Surrogate-model predictions for possibly hypothetical materials (not first-principles results)

ML-r²SCAN run on Mn5AlCrGa2Ni7 (P4mm) finished: elastic constant C66 = 69.6 GPa
ML-r²SCAN run on La2NI3 (Ibam) finished: elastic constant C66 = 11.0 GPa
ML-r²SCAN+rVV10 run on B10I6Cl6N2Zn (P-4b2, tetragonal) finished: elastic constant C66 = 14.6 GPa
ML-r²SCAN run on Zr3Cu2Ga (P4/mmm, tetragonal) finished: elastic constant C66 = 43.2 GPa
ML-r²SCAN run on MnPt2 (C2/m) finished: elastic constant C66 = 99.0 GPa
ML-r²SCAN run on Ba4La2InGe (P1, triclinic) finished: elastic constant C66 = 11.1 GPa
ML-r²SCAN run on LaSc3Se4S4 (P2/m) finished: elastic constant C66 = 33.7 GPa
ML-r²SCAN run on Sr3Ni2Si4 (C2/m) finished: elastic constant C66 = 41.6 GPa
ML-r²SCAN run on ScSi2TaO8 (I-4m2, tetragonal) finished: elastic constant C66 = 59.1 GPa
ML-r²SCAN run on LaNi2Ge2 (I4/mmm, tetragonal) finished: elastic constant C66 = 36.7 GPa
ML-r²SCAN run on Ta2Ru3Al (Cmmm, orthorhombic) finished: elastic constant C66 = 109.6 GPa
ML-r²SCAN+rVV10 run on LuPO4 (P2_1/c, monoclinic) finished: elastic constant C66 = 63.0 GPa
ML-r²SCAN run on Ni14ZnGa (Amm2, orthorhombic) finished: elastic constant C66 = 95.4 GPa
ML-r²SCAN run on La2FeAu4Ge3 (P-4m2, tetragonal) finished: elastic constant C66 = 25.9 GPa
ML-r²SCAN run on Ti8Rh3Zn (P4/mmm, tetragonal) finished: elastic constant C66 = 70.0 GPa
ML-r²SCAN+U run on CoSn3O6 (Cmmm, orthorhombic) finished: elastic constant C66 = 47.9 GPa
ML-r²SCAN run on LaYSe2 (P4/mmm, tetragonal) finished: elastic constant C66 = 59.3 GPa
ML-r²SCAN run on Sr3Ge4 (P42/mnm) finished: elastic constant C66 = 30.5 GPa
ML-r²SCAN run on Ti2MnY (Pmc2_1, orthorhombic) finished: elastic constant C66 = 36.9 GPa
ML-r²SCAN run on NbFe2Sb (Ama2, orthorhombic) finished: elastic constant C66 = 60.9 GPa
ML-r²SCAN run on V4Mn5Mg (P4/mmm, tetragonal) finished: elastic constant C66 = 78.5 GPa
ML-r²SCAN run on Mg6Sn2Pd4Pt3 (P4/mmm) finished: elastic constant C66 = 38.7 GPa
ML-r²SCAN run on Na2TeO4 (Pbam, orthorhombic) finished: elastic constant C66 = 39.8 GPa
ML-r²SCAN run on UFeIr2 (P4/mmm, tetragonal) finished: elastic constant C66 = 102.9 GPa
ML-r²SCAN run on Ti8Co2C (C2/m, monoclinic) finished: elastic constant C66 = 67.5 GPa
ML-r²SCAN+rVV10 run on C12H12F6O4I (P-1) finished: elastic constant C66 = 6.4 GPa
ML-r²SCAN run on RhPt6Sn (P4/mmm, tetragonal) finished: elastic constant C66 = 78.8 GPa
ML-r²SCAN run on MgAu5Al (P4/mmm, tetragonal) finished: elastic constant C66 = 29.7 GPa
ML-r²SCAN+U run on AcLa2MnNiO7 (Pca21) finished: elastic constant C66 = 67.8 GPa
ML-r²SCAN run on Ca2MgBe3Zn4 (P-4m2) finished: elastic constant C66 = 37.2 GPa
ML-r²SCAN run on Hf3Mn2Si (P4/mmm, tetragonal) finished: elastic constant C66 = 78.1 GPa
ML-r²SCAN run on ScHfRu2 (P4/mmm, tetragonal) finished: elastic constant C66 = 71.8 GPa